Properties predicted by machine learning (not calculations):

When C8H10CoN4O6Ge2 (P-1) is calculated with ML-r2SCAN+rVV10 and HSE06, the ε_ion is 1.48.

We ran ML-r2SCAN and r2SCAN+rVV10 on HfO(C2O4) (C2/m) and found that its ε_ion is 3.95.